Formula; Symmetry; Method; Predicted bandgap [eV]
AlInZnO4; Cmcm; ML-DFT-r2SCAN; 2.15
Au12Pd9TiSc2; R3m; ML-DFT-r2SCAN; 0.00
Ga2PtFe; Pmc21; ML-DFT-PBEsol; 0.00
Ga3IrBa4; Pmm2; ML-DFT-r2SCAN; 0.00
Ti5Th3SiGe4; I4/mcm; ML-DFT-r2SCAN; 0.00
Au2Zn2O3; R-3m; ML-r2SCAN+U; 0.00
Na3BS4; C2; ML-r2SCAN+rVV10; 2.31
SrZn3Se4; I-42m; ML-DFT-r2SCAN; 1.72
Pt37Pd3Bi5Sr9; R-3m; ML-DFT-r2SCAN; 0.00
Hf2Hg2B3; R-3m; ML-DFT-r2SCAN; 0.00
GaCrRh2; I4/mmm; ML-DFT-r2SCAN; 0.00
MgAg2O2; C2/c; ML-DFT-r2SCAN; 0.94
NiGe64; P-43m; ML-DFT-r2SCAN; 0.05
SrSeS2; P1; ML-r2SCAN+rVV10; 1.03
Hf8Fe8PbAg7S32; Fmm2; ML-DFT-r2SCAN; 0.00
MnMgK4O7; C2/m; ML-r2SCAN+U; 0.32
Sr5In2Ga4Si5O22; P-1; ML-DFT-r2SCAN; 3.27
SnScO2; R-3m; ML-DFT-r2SCAN; 0.00
WBi6Cu16O20; P-1; ML-DFT-r2SCAN; 0.78
SrCu2Be; R-3m; ML-DFT-r2SCAN; 0.00
Ni27Co10In3Al2Ta6; P-3m1; ML-DFT-r2SCAN; 0.00
ordered CuMg1.8Hg0.2AlTe4; I-4; ML-r2SCAN+rVV10; 1.70
ZnMgOSe; R3m; ML-DFT-r2SCAN; 1.74
Ga2Rh4La3; C2/m; ML-DFT-r2SCAN; 0.00